Estimates for ideal, clean interfaces

Pm-3m LaZn(110) on R-3c LaCuO3(11-20) / estimated r²SCAN+rVV10 / work of separation: 5.49 J/m²
cubic YB₁₂(110) deposited on orthorhombic Ru₂Si(010) / estimated r²SCAN+rVV10 / work of separation: 4.44 J/m²
orthorhombic Nb₂C(100) deposited on hexagonal Pt₂Ge(10-11) / estimated r²SCAN+rVV10 / work of separation: 4.14 J/m²
tetragonal BaNb₄O₆(100) deposited on hexagonal C(0001) / estimated r²SCAN+rVV10 / work of separation: 0.88 J/m²